At the ML-DFT-r2SCAN level, LaYMn4ZnCu3 in R-3m shows a smallest principal value of unscreened ħω_p of 1.86 eV.
According to ML-DFT-r2SCAN, Co3CrFeV in P3m1 has a smallest principal value of unscreened ħω_p of 2.29 eV.
At the ML-DFT-r2SCAN level, IrNi2P in Cmcm shows a smallest principal value of unscreened ħω_p of 3.31 eV.
At the ML-DFT-r2SCAN level, CaGa4NbPd2 in P-62m shows a smallest principal value of unscreened ħω_p of 2.68 eV.